ML-r2SCAN meta-GGA predicts that orthorhombic SrIrIn6 in Pmma has a modulus of rigidity (G) of 29.8 GPa.

ML-HSE06 + spin-orbit coupling predicts that the interface of In0.5Ga0.5As with AlAs0.25P0.75 on a (001) GaAs substrate (remark: this method failed a lab check) has a barrier height for holes going from In0.5Ga0.5As to AlAs0.25P0.75 of 0.98 eV.

ML-r2SCAN meta-GGA gives an amorphous SiO2–HfO2 dielectric stack incorporating a layer of Sr–Nb–O with cation fractions of 75% Sr and 25% Nb (remark: a learned potential made the glass; this method failed a lab check; the HfO2 is largely crystalline) a change in threshold voltage of -0.963 V.

ML-r2SCAN meta-GGA predicts that a hexagonal TiPdSn(30-32) slab in P-62m has a work function φ of 4.27 eV.

ML-r2SCAN, quasi-harmonic to first order gives PrRuSe3 in Pnma an average linear CTE at 300 K (r2SCAN) of 11.2 10⁻⁶/K.

ML-r2SCAN+rVV10 gives amorphous Sb6Ag5Se89 (remark: a learned potential made the glass) a formation energy per atom of 0.07 eV atom⁻¹.

ML-r2SCAN+rVV10 gives Au(001) deposited on Mo-ended CuAl2-type Mo2B(001) (remark: this method failed a lab check) a work of separation of 3.93 J/m^2.

ML-r2SCAN meta-GGA predicts that hexagonal CaSb2 in P6/mmm has an estimated energy band gap of 0.00 eV.

ML-r2SCAN+rVV10 predicts that monolayer SnS on V(100) has an unrelaxed W_sep of 5.20 J/m^2.

ML-r2SCAN+rVV10 with HSE06 band edges gives Ta2Se/monolayer HfSe2 (remark: this method failed a lab check) a Φ_Bn of 0.18 eV.

an ML model of a learned potential gives melt-quenched amorphous Ge–Se–S (28 at.% Ge, 16 at.% Se and 56 at.% S) a mass density of 2.68 g/cm3.

ML-r2SCAN+rVV10 predicts that monoclinic BiPCl in C2/m has a m_h* of 0.51 m₀.